| crystal | space group | method | hyperbolic bandwidth [eV] |
|---|---|---|---|
| tetragonal Mg3CuPd42Pt2 | P-42m | ML-r²SCAN | 0.000 |